# Neural-network predictions for known or invented materials (not first-principles results)

compound	symmetry	theory	result
NaTcO5P	P4mm, No. 99	ML-HSE06	electronic permittivity 3.7
B2O5Te	P-1, No. 2	ML-r2SCAN	electronic permittivity 3.3
Tl2BiScTe4	P2/m	ML-r2SCAN	electronic permittivity by r2SCAN 16
Ga2GeSiN4	Pmn2_1, No. 31	ML-r2SCAN	electronic permittivity by r2SCAN 5.6